Sn6CoTe2 [P-62m]
functional: ML-DFT (r2SCAN)
longitudinal acoustic velocity: 3.4 km/s

TiW6Ta [P4/mmm]
functional: ML-DFT (r2SCAN)
longitudinal acoustic velocity: 5.0 km/s